orthorhombic PdLa$_{2}$Sb$_{6}$ (Amm2)
functional: ML-r2SCAN
longitudinal sound speed: 3.88 km/s

monoclinic SrHCl$_{3}$ (P2$_{1}$/c)
functional: ML-r2SCAN
longitudinal sound speed: 3.73 km/s

orthorhombic AuLaSrS$_{3}$ (Pnma)
functional: ML-r2SCAN
longitudinal sound speed: 3.87 km/s

ScPdPtAl (F-43m)
functional: ML-r2SCAN
longitudinal sound speed: 4.69 km/s

hexagonal Mg$_{3}$La$_{3}$OGe$_{2}$ (P$\bar{6}$2m)
functional: ML-r2SCAN
longitudinal sound speed: 4.86 km/s

Ca2HfFeSi6Ni3Ir (P1)
functional: ML-r2SCAN
longitudinal sound speed: 5.89 km/s

triclinic Pt$_{7}$Zn$_{2}$O$_{18}$ (P$\bar{1}$)
functional: ML-r2SCAN
longitudinal sound speed: 4.68 km/s

orthorhombic Cu$_{5}$Ge$_{2}$ (Cmcm)
functional: ML-r2SCAN
longitudinal sound speed: 4.38 km/s